Estimates for ideal, clean interfaces

cubic indium antimonide (111)A/hexagonal BaAgSb(0001) junction by ML-predicted r2SCAN+rVV10 => work of separation 0.9 J/m²
anti-ThCr2Si2-type La₂BiO₂(101)/monoclinic dicopper tin trisulfide (010) junction by ML-predicted r2SCAN+rVV10 (remark: this method failed a lab check: work of separation) => work of separation 1.5 J/m²
P63/mmc WSe2(0001) on Fm-3m ZrO2(111) by ML-predicted r2SCAN+rVV10 => work of separation 0.4 J/m²
cubic Co₂MnSi(111)/cubic iron(111) junction by ML-predicted r2SCAN+rVV10 => work of separation 5.9 J/m²